crystal & symmetry & case & functional & remark & result \\
\hline
LaPt$_5$ in contact with aluminum nitride (10$\bar{1}$0) & - & - & ML-r2SCAN with HSE06 band edges & this method failed a lab check & n-SBH 3.29 eV \\
interface between IrAu and a-ZrO$_2$ & - & - & ML-r²SCAN & a learned potential made the glass & unrelaxed W$_{ad}$ 0.74 J m⁻² \\
monoclinic Ca$_6$Te$_5$Se & C2/m, No. 12 & - & ML-r2SCAN+rVV10 & without LO-TO splitting & highest optical phonon frequency at Γ 215 cm⁻¹ \\
BaPdS$_2$(110) [Cmcm] with a Ta$_2$Se$_3$(10$\bar{1}$) [P2$_1$/m] overlayer & - & - & ML-r2SCAN+rVV10 & this method failed a lab check & work of separation 0.42 J m⁻² \\
cubic titanium & Im$\bar{3}$m, No. 229 & dilute S solute & ML-r²SCAN & - & solution energy relative to the elemental solute -1.65 eV \\
Rh20Ga3B6 & Fm-3m & - & ML-r²SCAN & - & compression modulus 253 GPa \\
hexagonal GaH$_3$O$_6$W & P6$_3$, no. 173 & - & ML-r2SCAN+rVV10 & - & compression modulus 56 GPa \\
RbInBrCl & P4mm & - & ML-HSE & - & estimated VBM–CBM gap 1.97 eV \\
triclinic Ho$_8$CrSn$_4$S$_3$O$_{16}$ & P$\bar{1}$, No. 2 & calculated at 300 K & ML-r²SCAN & - & lattice thermal conductivity without isotope scattering 2.67 W m⁻¹ K⁻¹ \\
orthorhombic Gd$_3$Si$_6$Os$_4$Ru$_2$ & Fmmm, No. 69 & - & ML-r²SCAN & - & shear elastic modulus 83 GPa \\
amorphous Au63Si37 oxynitride with 38% N & - & - & ML-r2SCAN with HSE06's shift & a learned potential made the glass; this method failed a lab check & estimated Tauc gap 2.80 eV \\
tetragonal Ba$_4$GeTe$_2$ & I$\bar{4}$2d, No. 122 & (110) slab & ML-r²SCAN & - & surface energy σ 0.48 J m⁻² \\
tetragonal Ba$_2$ThPuO$_6$ & I4/m, No. 87 & vanadium replacing Th & ML-r2SCAN with HSE06 band edges & further charges may be stable & trap level E$_t$ − E$_v$ (-/0) 2.56 eV \\
interface between crystalline Ag$_3$Pt and a-Al$_2$O$_3$, interfacial oxygen 2 nm⁻² & - & - & ML-r²SCAN & a learned potential made the glass & unrelaxed W$_{ad}$ 1.69 J m⁻² \\
ScO(PO3) & I-4 & (110) surface & ML-r²SCAN & - & surface energy σ 0.67 J m⁻² \\
indium phosphide/a-Tm$_{0.9}$Ga$_{0.1}$O$_{1.5}$ interface & - & - & ML-r2SCAN with hybrid band edges & a learned potential made the glass; this method failed a lab check; 4f levels left out & electron barrier from the semiconductor into the insulator 2.25 eV \\